A fitted model's guesses (not first-principles results):

CoSi2/4H-SiC (000-1) by ML-r2SCAN with HSE06 band edges (remark: this method failed a lab check) => electron barrier 1.3 eV